ML-r2SCAN+U predicts that Li2Ba5W2SeO15 [P63mc] has a ΔHf of -2.59 eV/atom.

ML-r2SCAN gives NiBiSb [Pmn21] a ΔHf of -0.08 eV/atom.

ML-r2SCAN+rVV10 with HSE06 band edges predicts that P-3m1 Ti2O(01-11) on R-3m MgAl2Se4(0001) (remark: this method failed a lab check) has a Schottky barrier Φn of 0.00 eV.

ML-r2SCAN+rVV10 gives the (11-26) face of RbNpSe2 [R-3m] a VBM depth below vacuum of 3.30 eV.

ML-PBEsol predicts that the (131) face of NiPd2Se4 [C2/m] has a work function φ of 5.28 eV.

ML-r2SCAN with HSE06's shift predicts that W0.59Al0.27B0.08Zr0.06O1.88N0.36 glass (remark: a learned potential made the glass; this method failed a lab check) has an estimated optical band gap (Tauc) of 3.70 eV.

ML-r2SCAN predicts that Ti2Au3C [P-3m1] has a B0 of 163 GPa.

ML-r2SCAN predicts that Hf4Co7Ge6 [Im-3m] has a B0 of 176 GPa.

ML-HSE06 predicts that K2SnCu(NO2)6 [Pmmn] has an optical permittivity ε_opt of 2.72.

ML-r2SCAN gives a neutral vacant O site in CaThNb2O8 [P2/c] (O-rich) a formation enthalpy of 5.97 eV.

ML-r2SCAN predicts that NiRh2Sb3 [R3c] has an electron-phonon resistivity at 300 K of 28.6 μΩ cm.

ML-r2SCAN, quasi-harmonic to first order predicts that IrGa2O5 [C2/m] has a mean linear thermal expansion coefficient at 300 K from r2SCAN of 4.6 10⁻⁶/K.

ML-r2SCAN+rVV10 gives monolayer MoSe2 supported on RuO2(110) an ideal work of separation (unrelaxed) of 0.42 J/m2.

ML-HSE06 gives LaGd3N4 [R-3m] an estimated Eg of 0.61 eV.

ML-r2SCAN gives Li2MgGeO4 [R3] (remark: without LO-TO splitting) a highest Γ-point phonon frequency of 776 cm⁻¹.

ML-r2SCAN with hybrid band edges predicts that an amorphous Ba0.7Zr0.3O1.3/Ge gate stack (remark: a learned potential made the glass; this method failed a lab check) has a conduction band offset of Ba0.7Zr0.3O1.3 with respect to Ge of 2.21 eV.

ML-r2SCAN+rVV10 gives CoAl(110) on KCl(001) (rock salt structure) (remark: this method failed a lab check) a separation work of 0.30 J/m2.

ML-r2SCAN+rVV10 with HSE06 band edges gives a cubic BaMoO3(100)/cubic LaAlO3(110) stack (remark: this method failed a lab check) a Schottky barrier Φn of 0.96 eV.

ML-r2SCAN predicts that dilute-limit P incorporation in Pd has a ΔH_sol (elemental solute reference) of -0.94 eV.

ML-r2SCAN+rVV10 with HSE06 band edges predicts that Pbam Y4C5(010) on I4/mmm KAgO(110) (remark: this method failed a lab check) has a Schottky barrier Φn of 0.40 eV.

ML-r2SCAN predicts that EuBr2·6H2O [P321] (remark: without LO-TO splitting) has a highest Γ-point phonon frequency of 3374 cm⁻¹.

ML-r2SCAN with HSE06's shift predicts that Hf0.97Al0.03O1.3N0.46 glass (remark: a learned potential made the glass; this method failed a lab check) has an estimated optical band gap (Tauc) of 3.77 eV.

ML-r2SCAN+U gives BaNiF4 [I4/mcm] an estimated Eg of 4.37 eV.

ML-HSE06+SOC predicts that the Si0.46875Ge0.53125/GaAs0.9375Sb0.0625 interface, strained to MgS (110) (remark: this method failed a lab check) has a valence band offset of Si0.46875Ge0.53125 with respect to GaAs0.9375Sb0.0625 of 0.13 eV.

ML-HSE06 predicts that Eu8(PN)(PN2)3Br9 [P3m1] has an estimated Eg of 2.17 eV.

ML-r2SCAN+rVV10 predicts that the (10-10) surface of SrRhF6 [R-3] has a VBM depth below vacuum of 7.72 eV.

ML-RPBE predicts that the (110) face of Ca3Mg4Ge4 [Immm] has an E_ads(O) from RPBE of -1.51 eV.

ML-r2SCAN predicts that NdB2Si2 [I4/mmm] has a plasma frequency of 5.43 eV.

an ML model of the study of a defect (r2SCAN, against HSE06's band edges) predicts that interstitial Ag in PdCl64 [R-3m] (remark: further charges may be stable) has a defect formation energy for a midgap Fermi level, minimized over the allowed atomic chemical potentials of 0.18 eV.

ML-r2SCAN with HSE06's shift predicts that WO3-ZrO2-SrO glass (molar ratio 78:15:7) (remark: a learned potential made the glass; this method failed a lab check) has an estimated optical band gap (Tauc) of 4.14 eV.

ML-HSE06+SOC predicts that the GaAs0.0625Sb0.9375/In0.3125Ga0.6875As0.3125Sb0.6875 interface, strained to GaAs (001) (remark: this method failed a lab check) has a conduction band offset of In0.3125Ga0.6875As0.3125Sb0.6875 with respect to GaAs0.0625Sb0.9375 of -0.21 eV.

ML-r2SCAN, quasi-harmonic to first order gives AlAg2RhS4 [Cmc21] a mean linear thermal expansion coefficient at 300 K from r2SCAN of 6.7 10⁻⁶/K.